Estimates, from a fitted model

Columns: ML-estimated lattice parameter a [nm]; ML-estimated bulk modulus [gigapascals]; ML-estimated thermal conductivity k [W m⁻¹ K⁻¹]; ML-estimated Debye temperature [K]
rhombohedral Ba3LaMgReSO12 (space group R-3m): 0.661 79 1.6 333
K3TlH6 (space group I4/mmm): 0.809 14.6 1.5 222
Sr1.8La0.2CrWO6 (space group Fm-3m): 0.702 163 3.0 466
cubic LaCo4P9Sn3 (space group Im-3): 0.811 127 5.2 462
Co3Ge2TeS (space group R-3m): 0.5503 106 2.2 337
Gd13Y13Ru8In9 (space group P4/mbm): 1.100 64 2.8 217
In6PbBr14 (space group Pn-3): 1.105 14.9 0.46 114
hexagonal TmIr3C2 (space group P6/mmm): 0.5136 248 13 300
rhombohedral Rb4PbI6 (space group R-3c): 1.331 10.0 0.37 104
cubic CuPdTb4 (space group F-43m): 1.087 60 2.0 173
hexagonal Cd0.98Ag0.02 (space group P63/mmc): 0.3349 47.3 90 196
Sc2SeO2 (space group P63/mmc): 0.3605 129 6.9 485
rhombohedral Li0.325Cs0.325Bi0.45I2 (space group R-3m): 0.806 12.8 0.24 114
cubic InNi4AgS8 (space group F-43m): 1.002 91 2.3 291
Ca2Mn2Nb2O9 (space group P-3c1): 0.5735 135 2.5 495
cubic InAgSeS (space group Fm-3m): 0.5921 54 0.64 184
cubic MnNiO2 (space group Fm-3m): 0.4524 166 11 532
tetragonal KAl3 (space group I-4m2): 0.681 38.6 14 360
cubic Ca1.9Y0.15F1.1 (space group Fm-3m): 0.817 42.3 6.8 351
cubic Ce0.64Sm0.36O1.925 (space group Fm-3m): 0.5548 186 7.1 437
cubic Tm3GaN (space group Pm-3m): 0.4598 104 19 318
hexagonal Gd2P (space group P63/mmc): 0.4397 66 5.7 250
rhombohedral Tb2O6Si4Au (space group R-3m): 0.5506 125 4.0 415
hexagonal ScRhSi (space group P63/mcm): 0.705 156 13 431